Estimates, from a fitted model

For each compound: ML-estimated ε_0; ML-estimated Debye temperature [K]; ML-estimated band-gap energy [eV]
Sr3WS6 (strontium tungsten sulfide) | 15 239 2.0
SmAg(CS3)2 | 13 236 2.5
CaHfSi2O7 | 9 547 7.1
Sn2Bi5I2NO9 | 36 223 1.9
GePbWO6 (P312, no. 149) | 36 322 3.5
Ag2B3SbO8 | 9 370 2.8
CaFe4GeTeS7 | 15 284 0.8
Zn4Al6O13 (zinc aluminum oxide) | 9 700 5.8
Na12OF10 | 5.5 478 9.0
H2MoO4 | 8 316 3.9
SrCeFeO4 (strontium cerium iron oxide) | 25 421 2.1
EuCuW2O8 (europium copper tungsten oxide) (Pbca, no. 61) | 15 323 2.6
BaZr2H2O6 | 20 398 4.8
CoPtO3 (cobalt platinum oxide) | 11 380 1.8
Fe1.7Ga1.3O4 (iron gallium oxide) (Fd-3m, no. 227) | 15 528 1.5
Ca4NdZnS11Bi3 | 29 256 1.8
Be0.1Mg0.9O | 10 912 7.6
TaTiFeO6 | 38 537 2.1
Y0.45Yb0.55AsO4 | 10 444 4.1
F | 2.8 157 6.1
GdScSiO5 (Pbam, no. 55) | 13 514 6.2
Sr6YScFe6O18 | 24 457 2.1
Ba2Tb0.98La0.02NbCe0.018O6.036 | 41 418 3.7
AlAs0.5P0.5 (F-43m, no. 216) | 10 443 2.2
TmFe3(BO3)4 | 14 566 2.5
AgBiMo0.97Hf0.03WO8 | 29 276 2.7
MgP2 (magnesium phosphide) | 9 412 2.1
Sr2CuGe2O7 | 9 382 3.0
TiNiF6 | 6.7 398 4.0
Mg4InGaO7 (magnesium indium gallium oxide) | 9 575 4.6
Ba0.82Ca0.18ZrO3 (barium calcium zirconium oxide) | 53 531 4.9
LiBiMoWO8 | 30 303 3.0